Approximate values from a learned model for real and hypothetical materials (not calculations)

With ML-r2SCAN, we obtain for Mg2CrRe2O12 (space group P21) an electronic permittivity by r2SCAN of 2.75.

With ML-r²SCAN with HSE06 band edges, we obtain for oxygen-site nitrogen (NO) in double perovskite La2MgGeO6 (Δμ at the growth limit of lowest defect ΔHf) (remark: further charges may be stable) a formation energy with Fermi level in mid gap of 1.99 eV.

Calculations on ScMn4Co8Ga3 (space group Pm-3m) with ML-r2SCAN yield a predicted band gap of 0.00 eV.

Calculations on the junction between ZnTe and MgS1−xTex (x = 0.5625), pseudomorphic on Zn0.875Cd0.125Te(001) with ML-HSE06+SOC (remark: this method failed a lab check) yield a hole barrier from the first layer into the second of 0.92 eV.

Calculations on yttrium-site palladium (PdY) in YOF (space group P21/c) (Δμ at the growth limit of lowest defect ΔHf) with ML-r²SCAN with HSE06 band edges (remark: further charges may be stable) yield a formation energy with Fermi level in mid gap of 1.90 eV.

With ML-HSE06+SOC, we obtain for the junction between In0.25Ga0.75As0.375P0.625 and In0.1875Al0.125Ga0.6875As0.0625P0.9375, pseudomorphic on InP(001) (remark: this method failed a lab check) an electron barrier from the first layer into the second of 0.17 eV.

With ML-r²SCAN and r²SCAN+rVV10, we obtain for Zn3(WO4)2·8H2O (space group C2/m) an electronic permittivity of 2.80.

With ML-r²SCAN+rVV10 with HSE06 band edges, we obtain for a film of Pnma GdAlO3(100) on Fm-3m K2Se(110) (remark: 4f levels left out) a valence offset (film less substrate) of -1.95 eV.

With ML-HSE06+SOC, we obtain for the junction between CdxMg1−xS (x = 0.75) and Ge, pseudomorphic on Si0.5Ge0.5(001) (remark: this method failed a lab check) a hole barrier from the first layer into the second of -2.08 eV.

With ML-HSE06+SOC, we obtain for Zn0.5Cd0.5S/AlAs on GaAs(001) (remark: this method failed a lab check) a hole barrier from the first layer into the second of -1.08 eV.

With ML-HSE06, we obtain for the (11-2) face of Ca3In2As4 (space group C2/c) (from the bulk band edges) an ionization potential of 4.02 eV.

Calculations on the (11-22) face of La5Si3 (space group P63/mcm) with ML-PBEsol yield a surface energy of 0.90 J/m2.